Estimates for ideal, clean interfaces

crystal; theory; remark; interfacial work of separation [J/m²]
Cmc21 Cs2Se3(110) on P63mc CdS(10-10); estimated r²SCAN+rVV10; -; 0.5
Li (110)/ε-TaN-structured TaN (11−20) stack; estimated r²SCAN+rVV10; this method has passed no lab check, and failed one on pairs that react; 2.2
La (111)/TiAl-terminated Ti3AlC (111) stack; estimated r²SCAN+rVV10; this method has passed no lab check, and failed one on pairs that react; 2.5
SnO2 (110) on AgBr (110); estimated r²SCAN+rVV10; -; 0.8
orthorhombic SrZrO3 (101) on NaInSe2 (10-14); estimated r²SCAN+rVV10; -; 1.1
Ir (001)/Ti-terminated Ti2AlC (0001) stack; estimated r²SCAN+rVV10; this method has passed no lab check, and failed one on pairs that react; 7
Na (110) on Cu2ZnSiTe4 (110); estimated r²SCAN+rVV10; this method failed a lab check: work of separation; 1
Co2FeAl (111) on TbMg (111); estimated r²SCAN+rVV10; -; 3.3
Fm-3m Ir2P(100) on F-43m AlAs(110); estimated r²SCAN+rVV10; this method failed a lab check: work of separation; 3.4
TeO3 (01-12) on CuScO2 (11-20); estimated r²SCAN+rVV10; -; 2
Pm-3m NdCd(100) on Pnnm NiSb2(010); estimated r²SCAN+rVV10; -; 2.7
Pd (001)/Co-terminated CoSi (111) stack; estimated r²SCAN+rVV10; this method has passed no lab check, and failed one on pairs that react; 4
Ti3Al (0001) on OsP2 (010); estimated r²SCAN+rVV10; this method failed a lab check: work of separation; 4.8
HfMo2 (111) on Ru (0001); estimated r²SCAN+rVV10; -; 5.9
Gd2BiO2 (001) on cubic BN (100); estimated r²SCAN+rVV10; this method failed a lab check: work of separation; 3.1
TaSi2 (10-10) on HfSiS (001); estimated r²SCAN+rVV10; -; 1.5
tetragonal MoO2 (101) on LaCu2 (0001); estimated r²SCAN+rVV10; -; 2.7
Zr3AlN (021) on InP (110); estimated r²SCAN+rVV10; this method failed a lab check: work of separation; 2.5
NdPt2 (111) on Ti3Se4 (10-10); estimated r²SCAN+rVV10; -; 2.1
Mo (110) on Mg2Si (111); estimated r²SCAN+rVV10; this method failed a lab check: work of separation; 2.3
Pm-3m Na3OCl(100) on I4/mmm Ba2HfS4(001); estimated r²SCAN+rVV10; -; 0.6
Ru5Si3 (110) on ZrRh3 (110); estimated r²SCAN+rVV10; -; 5
V (100) on RbTmS2 (10-14); estimated r²SCAN+rVV10; this method failed a lab check: work of separation; 1.6
MoP2 (111) on Co2AlSi2 (0001); estimated r²SCAN+rVV10; -; 2.2
MgH2 (100) on CuPN2 (101); estimated r²SCAN+rVV10; -; 1.7
IrF3 (10-14) on SnSe (111) (Cmcm); estimated r²SCAN+rVV10; -; 2.3
hexagonal MoS2 (0001) on KHoS2 (0001); estimated r²SCAN+rVV10; -; 0.2
Fe (110) on LaSb (100); estimated r²SCAN+rVV10; -; 2.2
HfSi2 (010) on PbS (100); estimated r²SCAN+rVV10; this method failed a lab check: work of separation; 1.7
CoSn2 (100) on ZrN (100); estimated r²SCAN+rVV10; -; 1.5
NdHg (110) on Sr2Si (100); estimated r²SCAN+rVV10; this method failed a lab check: work of separation; 1
C2/m Nb2Se(001) on Cc Ga2S3(010); estimated r²SCAN+rVV10; this method failed a lab check: work of separation; 0.6